AuGa4In (I4/mcm, no. 140)
functional: ML-DFT (r2SCAN)
imaginary part of the dielectric constant due to interband transitions at 2 eV: 34.1